Pd9Ga48Sc8Y4 (P4/mmm) by ML-r2SCAN, quasi-harmonic to first order → r²SCAN orientation-averaged coefficient of linear thermal expansion at 300 K 14.6 10⁻⁶/K
V3ZnO7 (P-62m), absolute temperature 300 K by ML-r2SCAN → monoisotopic lattice thermal conductivity 3.00 W/mK
(112) BeAuGa surface (Pnma) by ML-r2SCAN → WF 4.59 eV
a-Mo12Si67B21 (at.%) by ML-r2SCAN (remark: a learned potential made the glass) → formation energy 0.24 eV per atom
Rb7CsO8 (P-42_1c) by ML-HSE06 → electronic contribution to the dielectric constant 2.61
amorphous Ge35Si35Te11Se19 by ML-r2SCAN+D3 (remark: a learned potential made the glass) → formation energy -0.06 eV per atom
ScGdO3 (C2/c) by ML-r2SCAN → hole mass 3.6 mₑ
crystalline Ti on SiO2 by ML-r2SCAN (remark: a learned potential made the glass) → ideal work of separation with unrelaxed surfaces 3.62 J/m²